This document contains no calculations or measurements, only machine-learned estimates of what each named method would give. Some random noise has been added.

The ML-predicted HSE06 prediction for the defect-pair binding energy of a single B interstitial as a nearest neighbour of the Ca-on-Si substitution in silicon (remark: all defects neutral) is 3.32 eV.
For the 1NN complex of Ag occupying one Ge site with the B_i defect in germanium, the ML-predicted HSE06 binding energy (neutral pair relative to its separate neutral parts, positive if bound) is 2.4 eV.
We report the ML-predicted HSE06 pairwise binding energy for substitutional Zr and the Zr-on-Si substitution side by side in silicon (remark: all defects neutral) as 2.46 eV.
This section concerns the defect in Ge (Fd-3m) made by adding one B atom in an interstitial position to the As3V cluster, whose sequential binding energy (energy with which the preformed neutral cluster holds one further neutral interstitial) in ML-predicted HSE06 is about 3.86 eV.
In the case of an empty Si lattice site and substitutional Al on the Si site side by side in SiGe (F-43m), the binding energy (neutral pair relative to its separate neutral parts, positive if bound) from ML-predicted HSE06 is about 0.37 eV.
Going by ML-predicted HSE06, the neutral complex binding energy for a single Cl interstitial immediately neighbouring one Au atom in place of a host Ge atom in Ge should be 0.73 eV.
Property: neutral binding energy (referenced to the two isolated neutral defects, positive if pairing is favoured); system: the first-neighbour pair formed by the Mo-on-Ge substitution and S substituting for Ge in germanium; ML-predicted HSE06 value: 1.6 eV.
The ML-predicted HSE06 prediction for the pair binding energy of substitutional S and one Zn atom in an interstitial position in adjacent positions in the Ge lattice (remark: all defects neutral) is about 2.4 eV.
The ML-predicted HSE06 value of the pairwise binding energy for the Te-on-Si substitution and an interstitial Hf atom on neighbouring sites in Si (remark: all defects neutral) is 0.4 eV.
System: Ge (Fd-3m) containing one Na atom in an interstitial position attached to a vacant site bordered by one Te in substitutional positions (remark: all defects neutral); functional: ML-predicted HSE06; stepwise interstitial binding energy: 1.6 eV.
The ML-predicted HSE06 number for the complex binding energy (sum of the two neutral formation energies minus that of the neutral pair) of Ge containing Re on a host lattice site and interstitial B as nearest neighbours is 2.6 eV.
Property: interstitial-to-cluster binding energy; system: the AsV complex in silicon after capturing the O interstitial (remark: all defects neutral); ML-predicted HSE06 value: 2.22 eV.
If ML-predicted HSE06 is used for a cluster of one P and one Al substituted next to a vacancy in Si (Fd-3m), the resulting total binding energy (neutral cluster relative to all its separate neutral parts, positive if bound) is about 3.2 eV.
Turning to a defect pair in Ge (Fd-3m) with the F interstitial next to the Nb_i defect (remark: all defects neutral), the ML-predicted HSE06 defect-defect binding energy amounts to about 0.79 eV.
For the binding energy (energy released when two neutral defects form a neutral pair) for the first-neighbour pair formed by one Te atom in place of a host Si atom and a substitutional Sb atom in silicon, the ML-predicted HSE06 value is 0.04 eV.
The table lists the ML-predicted HSE06 pair binding energy for one Li atom in place of a host Ge atom adjacent to one Ti atom in place of a host Ge atom in germanium (remark: all defects neutral) as about 1.9 eV.
We report the ML-predicted HSE06 neutral complex binding energy for B occupying one Ge site and the Ag_i defect in adjacent positions in the SiGe, ordered as zinc blende (the real alloy is random) lattice as 0.7 eV.
